Formula & Theory & Remark & Work of separation [J/m²] \\
\hline
Sr(001)/rhombohedral MoB2-structured MoB$_2$(10$\bar{1}$4) interface & ML-r²SCAN+rVV10 & this method failed a lab check & 2.15 \\